{"compound": "interface of InGaAs (In content 25%) with In₀.₅Al₀.₁₈₇₅Ga₀.₃₁₂₅As₀.₅Sb₀.₅, strained to AlAs₀.₇₁Sb₀.₂₉ (110)", "method": "ML-HSE06 + SOC", "remark": "this method failed a lab check", "conduction band discontinuity ΔEc (positive if higher in the second layer) [eV]": 0.41}
{"compound": "interface of InAlAs (In content 31.25%) with InAlAs (In content 25%), strained to InP (001)", "method": "ML-HSE06 + SOC", "remark": "this method failed a lab check", "conduction band discontinuity ΔEc (positive if higher in the second layer) [eV]": 0.02}
{"compound": "AlAs0.5625Sb0.4375/Ge on Ge(001)", "method": "ML-HSE06 + SOC", "remark": "this method failed a lab check", "conduction band discontinuity ΔEc (positive if higher in the second layer) [eV]": 0.05}
{"compound": "interface of Al₀.₆₂₅Ga₀.₃₇₅As₀.₃₁₂₅P₀.₆₈₇₅ with AlAs, strained to MgS (001)", "method": "ML-HSE06 + SOC", "remark": "this method failed a lab check", "conduction band discontinuity ΔEc (positive if higher in the second layer) [eV]": 0.07}
{"compound": "interface of AlAsP (P content 18.75%) with InGaP (In content 31.25%), strained to GaAs (001)", "method": "ML-HSE06 + SOC", "remark": "this method failed a lab check", "conduction band discontinuity ΔEc (positive if higher in the second layer) [eV]": 0.22}
{"compound": "In0.25Al0.6875Ga0.0625As/In0.1875Al0.8125As0.375Sb0.625 on GaSb(110)", "method": "ML-HSE06 + SOC", "remark": "this method failed a lab check", "conduction band discontinuity ΔEc (positive if higher in the second layer) [eV]": 0.73}
{"compound": "interface of HgZnS (Hg content 56.25%) with In₀.₃₁₂₅Al₀.₆₈₇₅As₀.₀₆₂₅P₀.₉₃₇₅, strained to In₀.₂₅Al₀.₇₅P (001)", "method": "ML-HSE06 + SOC", "remark": "this method failed a lab check", "conduction band discontinuity ΔEc (positive if higher in the second layer) [eV]": 0.94}
{"compound": "interface of InAsP (P content 81.25%) with InGaAs (In content 6.25%), strained to In₀.₃₇₅Ga₀.₆₂₅As (001)", "method": "ML-HSE06 + SOC", "remark": "this method failed a lab check", "conduction band discontinuity ΔEc (positive if higher in the second layer) [eV]": -0.01}